Machine-learning estimates, not calculations

At the ML-predicted r2SCAN+rVV10 level, Pt(111) with a ScAl3(111) overlayer shows a work of separation of 4.7 J/m².

According to ML-predicted r2SCAN+rVV10, Cmce Ga(111) on Pm-3m YbHg(100) has a work of separation of 2.3 J/m².

According to ML-predicted r2SCAN+rVV10, PbS(100) with a KrF2(112) overlayer has a work of separation of 1 J/m².

At the ML-predicted r2SCAN+rVV10 level, Pm-3m Ti3AlC(100) on P4/mbm V3B2(100) shows a work of separation of 5.4 J/m².

At the ML-predicted r2SCAN+rVV10 level, RbDyS2(0001) with a BaCu2Se2(100) overlayer shows a work of separation of 0.6 J/m².

According to ML-predicted r2SCAN+rVV10, SiC2N4(110) with a Nb(110) overlayer (remark: this method failed a lab check: work of separation) has a work of separation of 1.2 J/m².

At the ML-predicted r2SCAN+rVV10 level, Fm-3m CaSe(100) on I-42m Cu2CdSnTe4(001) shows a work of separation of 0.6 J/m².

At the ML-predicted r2SCAN+rVV10 level, WC(10-11) with a Gd2BiO2(001) overlayer shows a work of separation of 3.4 J/m².

At the ML-predicted r2SCAN+rVV10 level, MoP(10-11) with a PtSi(011) overlayer shows a work of separation of 2.8 J/m².

According to ML-predicted r2SCAN+rVV10, P-62m Pd2Ge(10-10) on P6/mmm YB2(10-11) has a work of separation of 3.1 J/m².

At the ML-predicted r2SCAN+rVV10 level, I4/mmm Pa(110) on P212121 BaSiO3(001) (remark: this method failed a lab check: work of separation) shows a work of separation of 1.3 J/m².

At the ML-predicted r2SCAN+rVV10 level, R-3m Bi(0001) on Pnma Ni2Ge(101) shows a work of separation of 1.1 J/m².

According to ML-predicted r2SCAN+rVV10, V3Ge(100) with a Ru(0001) overlayer has a work of separation of 5.2 J/m².

According to ML-predicted r2SCAN+rVV10, TiN(001) bonded to LaGaO3(100) (remark: this method failed a lab check: a work of adhesion's change between two substrates) has a work of separation of 1.8 J/m².

According to ML-predicted r2SCAN+rVV10, C2/m Sr2Ru3O10(100) on R-3m CsICl2(01-12) (remark: this method failed a lab check: work of separation) has a work of separation of 0.3 J/m².

At the ML-predicted r2SCAN+rVV10 level, P63/mmc Al5C3N(0001) on P63/mmc TlInS2(0001) shows a work of separation of 0.3 J/m².

According to ML-predicted r2SCAN+rVV10, Zr5Te4(110) with a ScPt(110) overlayer has a work of separation of 1.4 J/m².

At the ML-predicted r2SCAN+rVV10 level, Fd-3m ScNi2(100) on P6/mmm YSi2(11-20) shows a work of separation of 2.9 J/m².

According to ML-predicted r2SCAN+rVV10, TmAu(111) with an Ag(110) overlayer has a work of separation of 2.3 J/m².

At the ML-predicted r2SCAN+rVV10 level, Na2S(111) with a Ti2AlN(0001) overlayer (remark: this method failed a lab check: work of separation) shows a work of separation of 0.7 J/m².

According to ML-predicted r2SCAN+rVV10, Cu(111) bonded to ZrC(110) (remark: this method has passed no lab check, and failed one on pairs that react) has a work of separation of 3.4 J/m².

At the ML-predicted r2SCAN+rVV10 level, Mg3Sb2(10-11) with a MgAu(110) overlayer (remark: this method failed a lab check: work of separation) shows a work of separation of 0.9 J/m².

According to ML-predicted r2SCAN+rVV10, Fe3O4(110) with a Be(0001) overlayer has a work of separation of 2 J/m².

At the ML-predicted r2SCAN+rVV10 level, VFeSb(100) with a cubic La(100) overlayer (remark: this method failed a lab check: work of separation) shows a work of separation of 2.7 J/m².